ML estimates for real and hypothetical materials (not simulated directly):

the NiAl(110)/ML HfS2 junction was studied in ML-r2SCAN+rVV10 with HSE06 band edges (remark: this method failed a lab check), where its electron barrier equals 0.31 eV.
Within ML-r2SCAN+rVV10 with HSE06 band edges, the TiN(100)/ML α-In2Se3 (tetrahedral In down) junction (remark: this method failed a lab check) is found to have an electron barrier of -0.11 eV.
Within ML-r2SCAN+rVV10 with HSE06 band edges, the IrO2(110)/ML antimonene junction (remark: this method failed a lab check) is found to have an electron barrier of 0.81 eV.
monolayer TiS3 on NbC(100) was studied in ML-r2SCAN+rVV10 with HSE06 band edges (remark: this method failed a lab check), where its electron barrier equals 0.11 eV.
Within ML-r2SCAN+rVV10 with HSE06 band edges, monolayer ZrS2 on TiTe2 (remark: this method failed a lab check) is found to have an electron barrier of 0.28 eV.
Within ML-r2SCAN+rVV10 with HSE06 band edges, the Cu(100)/ML InSe junction (remark: this method failed a lab check) is found to have an electron barrier of 0.23 eV.
the NbN(100)/ML α-In2Se3 (octahedral In down) junction was studied in ML-r2SCAN+rVV10 with HSE06 band edges (remark: this method failed a lab check), where its electron barrier equals -0.41 eV.
the Ca2N/ML SnSe2 junction was studied in ML-r2SCAN+rVV10 with HSE06 band edges (remark: this method failed a lab check), where its electron barrier equals 0.00 eV.
Within ML-r2SCAN+rVV10 with HSE06 band edges, the Cd(10-10)/ML WS2 junction (remark: this method failed a lab check) is found to have an electron barrier of 0.49 eV.
Within ML-r2SCAN+rVV10 with HSE06 band edges, monolayer PbI2 on In(101) (remark: this method failed a lab check) is found to have an electron barrier of -0.26 eV.
Within ML-r2SCAN+rVV10 with HSE06 band edges, the VN(100)/ML PdS2 junction (remark: this method failed a lab check) is found to have an electron barrier of 0.43 eV.
the VN(100)/ML WS2 junction was studied in ML-r2SCAN+rVV10 with HSE06 band edges (remark: this method failed a lab check), where its electron barrier equals 0.30 eV.
Within ML-r2SCAN+rVV10 with HSE06 band edges, the Mo(111)/ML WSSe (Se side down) junction (remark: this method failed a lab check) is found to have an electron barrier of 0.75 eV.
Within ML-r2SCAN+rVV10 with HSE06 band edges, the Mo(111)/ML HfS2 junction (remark: this method failed a lab check) is found to have an electron barrier of 0.38 eV.
Within ML-r2SCAN+rVV10 with HSE06 band edges, monolayer InSe on Tl(0001) (remark: this method failed a lab check) is found to have an electron barrier of 0.04 eV.
Within ML-r2SCAN+rVV10 with HSE06 band edges, the Y(0001)/ML MoSSe (S side down) junction (remark: this method failed a lab check) is found to have an electron barrier of 0.57 eV.
the Sb(01-12)/ML Bi2Se3 junction was studied in ML-r2SCAN+rVV10 with HSE06 band edges (remark: this method failed a lab check), where its electron barrier equals -0.73 eV.
Within ML-r2SCAN+rVV10 with HSE06 band edges, the RuO2(110)/ML GeS junction (remark: this method failed a lab check) is found to have an electron barrier of 1.50 eV.
the Pd(110)/ML ZrS3 junction was studied in ML-r2SCAN+rVV10 with HSE06 band edges (remark: this method failed a lab check), where its electron barrier equals 0.47 eV.
Within ML-r2SCAN+rVV10 with HSE06 band edges, the graphite/ML WS2 junction (remark: this method failed a lab check) is found to have an electron barrier of 0.71 eV.
Within ML-r2SCAN+rVV10 with HSE06 band edges, the Ta2Se/ML α-In2Se3 (tetrahedral In down) junction (remark: this method failed a lab check) is found to have an electron barrier of 0.13 eV.
the Rh(111)/ML SnSe junction was studied in ML-r2SCAN+rVV10 with HSE06 band edges (remark: this method failed a lab check), where its electron barrier equals 0.58 eV.
the Ir(111)/ML PdSe2 junction was studied in ML-r2SCAN+rVV10 with HSE06 band edges (remark: this method failed a lab check), where its electron barrier equals 1.06 eV.
the Re(0001)/ML h-BN junction was studied in ML-r2SCAN+rVV10 with HSE06 band edges (remark: this method failed a lab check), where its electron barrier equals 2.15 eV.